Machine-learning estimates, not calculations

## β-Ga$_{2}$O$_{3}$ in C2/m, phosphorus–zirconium complex (P$_{Ga}$–Zr$_{Ga}$)
ML-estimated hybrid DFT (HSE06) results
remark: shallow levels aren't counted
transition level above valence band (+3/+1): 3.23 eV